At the ML-DFT (r2SCAN) level, a-Co₇₁Nb₁₃Si₁₆ (remark: a learned potential made the glass; the modulus is about 15% above a fully relaxed glass's) shows a Young's modulus of elasticity of 172 GPa.
At the ML-hybrid DFT (HSE06) level, Al8 O48 Se16 Sr3 Zn1 [P1, No. 1] shows an estimated band gap of 5.4 eV.
At the ML-DFT (r2SCAN) level, the Ta-Fe-Co compound TaFeCo₄ [P3m1, No. 156] shows an average linear thermal expansivity at T = 300 K of 8 ppm/K.
According to ML-r²SCAN and r²SCAN+rVV10, GaAlS3 [Cmc21] has a total (electronic + ionic) dielectric constant of 10.
According to ML-DFT (r2SCAN), the Er-Ni-Zr compound Er₂Ni₂Zr [Cmmm, No. 65] (remark: 4f levels left out) has an estimated band gap of 0.0 eV.
According to ML-r²SCAN+rVV10, non-crystalline 51.7TiO₂·33.3SiO₂·12.1Nb₂O₅·2.9Ta₂O₅ (remark: a learned potential made the glass) has a volumetric mass density of 3.7 g/cm^3.
At the ML-r²SCAN+rVV10 level, S1 Se2 Sr3 [Immm, No. 71] shows an effective hole mass of 0.8 m_0.
According to ML-r²SCAN+U, Cu2 F2 O6 Sr1 Te2 [P2₁, No. 4] has a heat of formation of -1.7 eV/atom.
At the ML-DFT (r2SCAN) level, FeSnRh8Pb2 [P4/m] shows a modulus of rigidity of 68 GPa.
According to ML-DFT (r2SCAN), silver bismuth gallium oxide (Ag₂BiGaO₄) [I4̄, No. 82] has a heat of formation of -1.0 eV/atom.
According to an ML model of a learned potential, non-crystalline Ge₄₆Si₂₃Te₁₉Se₁₂ has a volumetric mass density of 4.5 g/cm^3.
At the ML-r²SCAN and HSE06 level, BaIn2F8 [C2/m] shows a total (electronic + ionic) dielectric constant of 10.